# Output of a DFT surrogate for possibly hypothetical materials (not first-principles results)

Compound & Symmetry & Case & Method & Remark & Result \\
\hline
β-AlGaO3/β-Al0.5In0.5GaO3 on β-Ga2O3(−201) & - & - & an ML model of a dielectric-dependent hybrid + spin-orbit coupling & this method failed a lab check & VBM of the first layer relative to the second layer -0.6 eV \\
KYTe$_{2}$ & No. 166 & potassium monovacancy, at the chemical potential limit most favorable to the defect & ML-r2SCAN+rVV10 with HSE06 band edges & further charges may be stable & energy of defect formation with the Fermi level at the gap centre 0.1 eV \\
LiY$_{4}$BiB$_{4}$S$_{14}$ & No. 160 & - & ML-r2SCAN meta-GGA & without LO-TO splitting & highest Γ-point phonon frequency 807 cm⁻¹ \\
Mg (0001) deposited on SrHfO$_{3}$ (001) (orthorhombic perovskite structure) & - & - & ML-r2SCAN+rVV10 & this method failed a lab check & ideal work of separation 1.0 J/m^2 \\